Predictions of a model fitted to DFT for real and hypothetical materials

We ran ML-r2SCAN on the neutral Ta vacancy in TaPdGe (#62) (tantalum chemical potential at its upper limit) and found that its total magnetic moment change ΔM is 0.01 μB.
We ran ML-r2SCAN on Zr$_{5}$AlRhAu$_{4}$ (#123) and found that its C$_{12}$ is 120 GPa.
When TbGd$_{3}$Os$_{2}$ (#71) is calculated with ML-r2SCAN+rVV10, the figure of merit ρλ along the optimal transport axis is 18.9 ×10⁻¹⁶ Ω m².
We ran ML-r2SCAN on Fe$_{3}$In$_{2}$Sn$_{6}$ (#2) and found that its magnetisation μ$_{0M}$ is 0.038 T.
When Sc$_{10}$In$_{6}$Cu$_{4}$Si (#38) is calculated with ML-r2SCAN, the N(E$_{F}$) including spin-orbit coupling is 0.622 per eV per atom.
When Li$_{4}$Tl$_{3}$Hg$_{2}$Cl$_{11}$ (#187) is calculated with ML-r2SCAN+rVV10, the basal-plane hole effective mass is 2.06 m_0.
When LiMg$_{4}$V$_{3}$O$_{12}$ (#122) is calculated with ML-r2SCAN+U, the mean atomic volume is 10.9 Å³ per atom.
We ran ML-r2SCAN on Sr$_{2}$MgC$_{6}$O$_{6}$N$_{6}$ (#148) and found that its highest polar LO phonon frequency is 1619 1/cm.
When glassy nickel-silicon (71 at.% Ni and 29 at.% Si) is calculated with ML-r2SCAN (remark: a learned potential made the glass), the bond length averaged over all bonds is 2.475 Å.
When Hf2V3Pt (R-3m) is calculated with ML-r2SCAN, the imaginary part of the interband dielectric function at 1.5 eV is 41.2.
We ran ML-r2SCAN+rVV10 on Ga5H3AgN6 (P21/c) and found that its splitting of the top two valence bands is 0.008 eV.
When Sc$_{6}$Fe$_{3}$Se$_{11}$ (#227) is calculated with ML-r2SCAN+rVV10, the magnetisation μ$_{0M}$ is 0.109 T.